A machine-learned model estimated all of the following values to approximate the stated functional; they are not calculations or measurements. Some random noise has been added.

If you need the binding energy (separated minus paired, all defects neutral) for Ru on the Ga sublattice and the Zn_i defect side by side in zinc-blende GaAs, ML-estimated HSE06 gives 1.2 eV.
With ML-estimated HSE06, the complex binding energy (sum of the two neutral formation energies minus that of the neutral pair) for an empty O lattice site next to Mn substituting for Si in zircon, ZrSiO4 is 3.31 eV.
With exchange and correlation described by ML-estimated HSE06, the pair binding energy for substitutional Bi on the O site and Li on the Ce sublattice on neighbouring sites in fluorite CeO2 (remark: all defects neutral) is 5.9 eV.
With exchange and correlation described by ML-estimated HSE06, the neutral-state binding energy for an empty O lattice site and an extra Ru atom between lattice sites on neighbouring sites in quartz-type GeO2 is about 2.7 eV.
With exchange and correlation described by ML-estimated HSE06, the binding energy (drop in energy from two distant neutral defects to one neutral pair) for a pair of adjacent defects in α-Al2O3 comprising substitutional Si on the O site and Sb substituting for Al is 4.67 eV.
What does ML-estimated HSE06 give for the pair stabilization energy (energy saved by combining two neutral defects into a neutral complex) of a pair of adjacent defects in β-Si3N4 comprising an empty Si lattice site and a single Sn atom replacing Si? 1.85 eV.
[ML-estimated HSE06] The defect binding energy (pair and separate parts all uncharged, positive means bound) for Ba at a site normally held by W immediately neighbouring the Na_i defect in WS2 (P63/mmc) is 1.1 eV.
For the 1NN complex of Te occupying one O site with B occupying one In site in bixbyite In2O3, ML-estimated HSE06 gives the pair binding energy (energy of the isolated neutral defects minus that of the neutral pair) as 1.8 eV.
